Surrogate-model predictions

The H_i–P_Sc pair in cubic scandium(III) oxide was studied in estimated HSE06 (remark: shallow levels aren't counted), where its (+3/+1) level relative to the valence band maximum equals 2.81 eV.
The Sn_Mo–Re_Mo pair in 2H-molybdenum(IV) sulfide (P63/mmc, hexagonal) was studied in ML-estimated HSE06 (remark: shallow levels aren't counted), where its (0/−1) level relative to the valence band maximum equals 0.25 eV.
Within ML-HSE06, the S_O–Ga_Y pair in cubic yttrium(III) oxide (Ia-3, cubic) (remark: shallow levels aren't counted) is found to have a (+4/+2) level relative to the valence band maximum of 1.24 eV.
The Ca_Hf–Ca_Hf pair in ferroelectric orthorhombic hafnium dioxide was studied in ML-estimated HSE06 (remark: shallow levels aren't counted), where its (−2/−4) level relative to the valence band maximum equals 1.77 eV.